Estimated by a model fitted to DFT

| compound | symmetry | case | functional | remark | result |
|---|---|---|---|---|---|
| 4H-CSi | P6<sub>3</sub>mc, No. 186 | tin incorporated on the carbon sublattice neighboring chlorine incorporated on the carbon sublattice (Sn<sub>C</sub>–Cl<sub>C</sub>) | estimated HSE | shallow levels aren't counted | (3+/2+) thermodynamic transition level above the valence band edge 1.79 eV |
| zinc-blende GaSb | - | tungsten incorporated on the gallium sublattice neighboring rhenium incorporated on the gallium sublattice (W<sub>Ga</sub>–Re<sub>Ga</sub>) | ML-estimated HSE | shallow levels aren't counted | (0/−) thermodynamic transition level above the valence band edge 0.62 eV |
| monoclinic HfO<sub>2</sub> | P2<sub>1</sub>/c, No. 14 | nitrogen incorporated on the oxygen sublattice neighboring a hafnium-on-oxygen antisite (N<sub>O</sub>–Hf<sub>O</sub>) | ML-predicted HSE | shallow levels aren't counted | (5+/3+) thermodynamic transition level above the valence band edge 2.44 eV |
| rutile GeO2 | P42/mnm | interstitial Ge next to interstitial Ni | surrogate HSE | shallow levels aren't counted | (5+/4+) thermodynamic transition level above the valence band edge 1.16 eV |
| zinc-blende CdTe | - | iron in an interstitial position neighboring arsenic incorporated on the tellurium sublattice (Fe<sub>i</sub>–As<sub>Te</sub>) | ML-HSE | shallow levels aren't counted | (0/−) thermodynamic transition level above the valence band edge 1.33 eV |
| diamond cubic Si | Fd-3m | interstitial Mn next to interstitial N | surrogate HSE | shallow levels aren't counted | (+/0) thermodynamic transition level above the valence band edge 0.6 eV |
| β-Ga2O3 | C2/m | vacancy of Ga next to interstitial F | ML-HSE | shallow levels aren't counted | (2−/4−) thermodynamic transition level above the valence band edge 2.81 eV |
| cubic O<sub>3</sub>Sc<sub>2</sub> | Ia-3, No. 206 | lithium in an interstitial position neighboring iron incorporated on the scandium sublattice (Li<sub>i</sub>–Fe<sub>Sc</sub>) | ML-estimated HSE | shallow levels aren't counted | (2+/+) thermodynamic transition level above the valence band edge 0.72 eV |
| wurtzite GaN | P63mc | interstitial Ga next to interstitial K | estimated HSE | shallow levels aren't counted | (4+/2+) thermodynamic transition level above the valence band edge 1.55 eV |
| 2H-S<sub>2</sub>W | - | tin incorporated on the tungsten sublattice neighboring selenium incorporated on the sulfur sublattice (Sn<sub>W</sub>–Se<sub>S</sub>) | ML-estimated HSE | shallow levels aren't counted | (0/−) thermodynamic transition level above the valence band edge 0.21 eV |
| rhombohedral AlLaO<sub>3</sub> | - | fluorine in an interstitial position neighboring tantalum incorporated on the lanthanum sublattice (F<sub>i</sub>–Ta<sub>La</sub>) | ML-predicted HSE | shallow levels aren't counted | (−/2−) thermodynamic transition level above the valence band edge 5.19 eV |
| β-N<sub>4</sub>Si<sub>3</sub> | - | germanium incorporated on the silicon sublattice neighboring gallium incorporated on the silicon sublattice (Ge<sub>Si</sub>–Ga<sub>Si</sub>) | ML-HSE | shallow levels aren't counted | (0/−) thermodynamic transition level above the valence band edge 0.56 eV |